Approximate values: calculated results with some random noise added.

Based on approximate HSE, the binding energy (positive if they attract) (between neutral defects) for C on Al's site next to Mg on Al's site in α-Al2O3 (R-3c) is estimated at about 5.11 eV.
Approximate HSE predicts the binding energy (positive if they attract) (between neutral defects) for the manganese–scandium complex (Mn_{Ga}–Sc_{Ga}) in GaN to be 0.05 eV.
For the binding energy (positive if they attract) (between neutral defects) of Cl on S's site next to Cl on S's site in zinc-blende ZnS (F-43m) (remark: the host may rearrange around Cl_S–Cl_S(0)), approximate HSE yields 0.4 eV.
For reference, the approximate HSE binding energy (positive if they attract) (between neutral defects) for the arsenic–nitrogen complex (As_{C}–N_{C}) in cubic C (Fd-3m, #227) is about 2.75 eV.
Q: What is the approximate HSE binding energy (positive if they attract) (between neutral defects) for the hafnium–vacancy complex (Hf_{La}–V_{O}) in hexagonal La2O3 (remark: a level of Hf_La(0) may be missing)? A: about 0.09 eV.
Note that the approximate HSE binding energy (positive if they attract) (between neutral defects) for the molybdenum–vacancy complex (Mo_{W}–V_{Se}) in 2H-WSe2 is about -0.16 eV.
For the aluminum–hafnium complex (Al_{Si}–Hf_{Si}) in β-Si3N4 (P63/m, #176), the binding energy (positive if they attract) (between neutral defects) at the approximate HSE level of theory is 0.14 eV.
Property: binding energy (positive if they attract) (between neutral defects); system: the fluorine–hydrogen complex (F_{O}–H_{i}) in sinoite (Si2N2O) (remark: the host may rearrange around F_O–H_i(0); the host may rearrange around F_O(0)); approximate HSE value: 3.77 eV.
We report the approximate HSE binding energy (positive if they attract) (between neutral defects) for Mg on Ga's site next to Zn on Ga's site in zinc-blende GaP (F-43m) as about 0.17 eV.
With exchange and correlation described by approximate HSE, the binding energy (positive if they attract) (between neutral defects) for the aluminum–lanthanum complex (Al_{Zr}–La_{Hf}) in monoclinic ZrHfO4 (Pc, #7, chemically ordered alloy) (remark: the host may rearrange around Al_Zr–La_Hf(0)) is about 1.2 eV.
Evaluating the binding energy (positive if they attract) (between neutral defects) for F on O's site next to Mg on Ti's site in anatase TiO2 (I41/amd) with approximate HSE gives 3.43 eV.
The binding energy (positive if they attract) (between neutral defects) that approximate HSE assigns to N on O's site next to interstitial F in monoclinic HfO2 (P21/c) (remark: N_O–F_i(0) can rearrange into a lower defect; N_O–F_i can rearrange into a lower defect; the host may rearrange around F_i(0); F_i can rearrange into a lower defect) is 1.83 eV.
[approximate HSE] The binding energy (positive if they attract) (between neutral defects) for the oxygen–fluorine complex (O_{C}–F_{i}) in 4H-SiC is about 4.6 eV.
The approximate HSE value of the binding energy (positive if they attract) (between neutral defects) for the indium–platinum complex (In_{Si}–Pt_{Si}) in Si is about 1.8 eV.
As for Si on C's site next to interstitial F in 4H-SiC (P63mc), the binding energy (positive if they attract) (between neutral defects) with approximate HSE comes out at about 1.46 eV.
We consider the germanium–titanium complex (Ge_{Al}–Ti_{Al}) in sapphire (Al2O3), for which the approximate HSE binding energy (positive if they attract) (between neutral defects) is about -0.20 eV.
The binding energy (positive if they attract) (between neutral defects) that approximate HSE assigns to the beryllium–tellurium complex (Be_{Al}–Te_{As}) in AlAs is 3.04 eV.
Based on approximate HSE, the binding energy (positive if they attract) (between neutral defects) for sulfur replacing carbon complexed with vanadium replacing silicon in 4H-SiC is estimated at about 2.86 eV.
